ML-r2SCAN predicts that the (001) surface of Cs2ZnV2O7 (P-421m) has an estimated band gap at the surface of 3.50 eV.

ML-r2SCAN and r2SCAN+rVV10 gives orthorhombic ZnTbRbTe3 (Cmcm) an ionic dielectric constant of 5.6.